Learned estimates of DFT results for materials that may not exist (not calculations)

NiPt in No. 164, (10-16) surface | an ML model of the study of adsorption in HSE06 (starting from r2SCAN+rVV10's structures) | CO adsorption energy (HSE06) -1.67 eV
Zr4InC2As in P-6m2, (0001) surface | ML-r²SCAN | E_ads(F) from r2SCAN -3.16 eV
ordered Al0.25Ga0.75FeSi1.5Ge0.5 in No. 123, (113) surface | ML-r²SCAN | E_ads(F) from r2SCAN -1.55 eV
Y2Co3Si5 in No. 72, (011) surface | an ML model of the study of adsorption in HSE06+D4 (starting from r2SCAN's structures) | HSE06-D4 E_ad of H -0.73 eV
Hf3NSb in No. 63, (010) surface | an ML model of the study of adsorption in HSE06 (starting from r2SCAN+rVV10's structures) | CO adsorption energy (HSE06) -2.87 eV
MgPdAl in No. 216, (100) surface | ML-RPBE | ΔE_H (RPBE) -0.12 eV
CoRuRh2 in No. 123, (111) surface | an ML model of the study of adsorption in HSE06 (starting from r2SCAN's structures) | CO adsorption energy (HSE06) -2.02 eV
In12Zn7Al2 in No. 57, (100) surface | an ML model of the study of adsorption in HSE06 (starting from r2SCAN's structures) | OH adsorption energy (HSE06) -0.27 eV
Cu2N2Sn in No. 127, (201) surface | an ML model of the study of adsorption in HSE06 (starting from r2SCAN's structures) | HSE06 adsorption energy of O 1.15 eV
Ra2BeP2 in No. 72, (011) surface | an ML model of the study of adsorption in HSE06 (starting from r2SCAN's structures) | HSE06 adsorption energy of S -1.49 eV
ScTaC2 in No. 166, (10-14) surface | an ML model of the study of adsorption in HSE06 (starting from r2SCAN's structures) | HSE06 adsorption energy of N -0.29 eV
Zr3Y3C in Fd-3m, (111) surface | ML-BEEF-vdW, on RPBE's structures | N adsorption energy (BEEF-vdW) -3.16 eV
UMn2 in No. 227, (110) surface | ML-RPBE | ΔE_N (RPBE) -1.88 eV
Co2Nb2O7 in No. 227, (111) surface | an ML model of the study of adsorption in HSE06 (starting from r2SCAN's structures) | NH3 adsorption energy (HSE06) -1.02 eV
Ta3Si2C in No. 213, (110) surface | an ML model of the study of adsorption in HSE06 (starting from r2SCAN's structures) | HSE06 adsorption energy of N -1.57 eV
PdAu2 in No. 229, (100) surface | ML-r²SCAN | E_ads(H) from r2SCAN -0.18 eV